Estimated by a model fitted to DFT

Compound	Space group	System	Functional	Remark	Result
rhombohedral LaAlO$_{3}$	-	As–Co defect pair (As$_\text{Al}$–Co$_\text{i}$)	ML-HSE06	shallow levels aren't counted	transition level (+4/+3) below E$_{c}$ 3.27 eV
monoclinic HfO$_{2}$	-	Nb–Mn defect pair (Nb$_\text{Hf}$–Mn$_\text{i}$)	estimated HSE06	-	pairing energy (energy released on pairing) for Nb$_\text{Hf}^{×}$ + Mn$_\text{i}^{×}$ → (Nb$_\text{Hf}$–Mn$_\text{i}$)$^{×}$ 0.45 eV
tetragonal SrTiO$_{3}$	-	Sb–H defect pair (Sb$_\text{Ti}$–H$_\text{i}$)	estimated HSE06	-	pairing energy (energy released on pairing) for Sb$_\text{Ti}^{×}$ + H$_\text{i}^{•}$ → (Sb$_\text{Ti}$–H$_\text{i}$)$^{•}$ -0.1 eV
theta-Al$_{2}$O$_{3}$	-	P–Ta defect pair (PO–TaAl)	ML-HSE06	shallow levels aren't counted	double donor level (+2/+1) above E$_{v}$ 1.56 eV
rocksalt MgO	-	interstitial Sb (Sb$_\text{i}$) diffusion, q=+1	estimated r2SCAN	-	migration barrier 0.91 eV
cubic Sc$_{2}$O$_{3}$	Ia$\bar{3}$	Mo–vacancy defect pair (MoSc–VSc)	ML-HSE06	-	pairing energy (energy released on pairing) for Mo$_\text{Sc}^{•••}$ + V$_\text{Sc}^{×}$ → (Mo$_\text{Sc}$–V$_\text{Sc}$)$^{•••}$ 0.55 eV
monoclinic ZrO$_{2}$	P2$_{1}$/c	zirconium divacancy (VZr–VZr)	ML-predicted HSE06	-	pairing energy (energy released on pairing) for V$_\text{Zr}$′′′′ + V$_\text{Zr}$′′′′ → (V$_\text{Zr}$–V$_\text{Zr}$)′′′′′′′′ -1.56 eV
wurtzite AlN	-	C–Zr defect pair (CAl–ZrAl)	estimated HSE06	-	pairing energy (energy released on pairing) for C$_\text{Al}$′′′ + Zr$_\text{Al}$′ → (C$_\text{Al}$–Zr$_\text{Al}$)′′′′ 2.39 eV
cubic GaAs	-	Be–H defect pair (Be$_\text{Ga}$–H$_\text{i}$)	ML-estimated HSE06	-	pairing energy (energy released on pairing) for Fermi energy at the valence band edge 0.74 eV
fcc Pt	-	vacancy-assisted diffusion of substitutional Ta on Pt sites	surrogate r2SCAN	-	migration barrier 1.49 eV
4H-silicon carbide	-	pair made of Mn incorporated on the C sublattice and Sb incorporated on the Si sublattice	surrogate HSE06	-	pairing energy (energy released on pairing) for Mn$_\text{C}^{•}$ + Sb$_\text{Si}^{•}$ → (Mn$_\text{C}$–Sb$_\text{Si}$)$^{••}$ -0.08 eV
α-quartz SiO$_{2}$	-	As–Zn defect pair (AsSi–ZnSi)	ML-predicted HSE06	-	pairing energy (energy released on pairing) for neutral defects 4.25 eV
2H-WSe$_{2}$	-	Ge–Re defect pair (GeW–ReW)	estimated HSE06	shallow levels aren't counted	acceptor level (0/−1) above E$_{v}$ 0.35 eV
ordered Hf$_{0.5}$Zr$_{0.5}$O$_{2}$	Pc	B–Li defect pair (BZr–LiHf), long-range-ordered alloy	ML-estimated HSE06	shallow levels aren't counted	transition level (−2/−4) above E$_{v}$ 2.01 eV
SnO	P4/nmm	Zr migration by the interstitial mechanism, tetragonal, charge +4	ML-predicted r2SCAN	-	migration barrier 1.24 eV
Rh	Fm-3m	N migration by the vacancy mechanism, fcc, on Rh's site, paired with a vacancy of Rh	surrogate r2SCAN	-	migration barrier 1.18 eV
bixbyite Y$_{2}$O$_{3}$	-	interstitial vanadium diffusion, q=+5	ML-predicted r2SCAN	-	migration barrier 1.9 eV
wurtzite ZnO	-	vacancy–Ni defect pair (V$_\text{O}$–Ni$_\text{i}$)	ML-estimated HSE06	shallow levels aren't counted	transition level (+4/+3) above E$_{v}$ 0.1 eV
beta-Ga2O3	C2/m	Li on Ga's site next to P on O's site	ML-predicted HSE06	-	pairing energy (energy released on pairing) for Fermi level at the host's own trapped hole's level 5.68 eV
SnO2	P42/mnm	Mo migration by the interstitial mechanism, rutile, charge +4	surrogate r2SCAN	-	migration barrier 1.41 eV
rutile TiO$_{2}$	-	vacancy-assisted diffusion of substitutional As on O sites, q=-1	ML-predicted r2SCAN	-	migration barrier 2.52 eV
bixbyite In2O3	Ia-3	Ge on In's site next to Ge on In's site	estimated HSE06	-	pairing energy (energy released on pairing) for Ge$_\text{In}^{•}$ + Ge$_\text{In}^{•}$ → (Ge$_\text{In}$–Ge$_\text{In}$)$^{••}$ -0.3 eV
diamond-cubic Ge	Fd-3m	Al on Ge's site next to Zn on Ge's site	ML-estimated HSE06	-	pairing energy (energy released on pairing) for Fermi energy at the conduction band edge -0.93 eV
h-BN	-	F–Li defect pair (F$_\text{i}$–Li$_\text{i}$)	surrogate HSE06	-	pairing energy (energy released on pairing) for F$_\text{i}^{•}$ + Li$_\text{i}^{•}$ → (F$_\text{i}$–Li$_\text{i}$)$^{••}$ -0.63 eV
beta-Si$_{3}$N$_{4}$	P6$_{3}$/m	Be–Mn defect pair (Be$_\text{Si}$–Mn$_\text{i}$)	estimated HSE06	shallow levels aren't counted	double donor level (+2/+1) below E$_{c}$ 5.39 eV
zircon-type ZrSiO$_{4}$	-	vacancy–Cu defect pair (V$_\text{Zr}$–Cu$_\text{i}$)	estimated HSE06	-	pairing energy (energy released on pairing) for V$_\text{Zr}$′′′′ + Cu$_\text{i}^{•}$ → (V$_\text{Zr}$–Cu$_\text{i}$)′′′ 3.41 eV
TiSi2	Fddd	Mn migration by the vacancy mechanism, C54, on Si's site, paired with a vacancy of Si	estimated r2SCAN	-	migration barrier 1.14 eV
tungstenite (WS$_{2}$)	P6$_{3}$/mmc	Li–Ta defect pair (LiW–TaW)	surrogate HSE06	-	pairing energy (energy released on pairing) for Li$_\text{W}$′′ + Ta$_\text{W}$′ → (Li$_\text{W}$–Ta$_\text{W}$)′′′ -0.76 eV
fluorite-type CaF$_{2}$	-	interstitial Ta (Ta$_\text{i}$) diffusion, q=+3	ML-estimated HSE06	-	migration barrier 2.47 eV
hexagonal La$_{2}$O$_{3}$	P$\bar{3}$m1	N–Re defect pair (NO–ReLa)	surrogate HSE06	shallow levels aren't counted	transition level (+7/+5) below E$_{c}$ 4.18 eV
rutile GeO$_{2}$	-	H–Li defect pair (H$_\text{i}$–Li$_\text{i}$)	ML-predicted HSE06	shallow levels aren't counted	transition level (+2/0) above E$_{v}$ 3.61 eV
zincblende GaP	-	interstitial Te (Te$_\text{i}$) diffusion, q=-2	surrogate r2SCAN	-	migration barrier 1.18 eV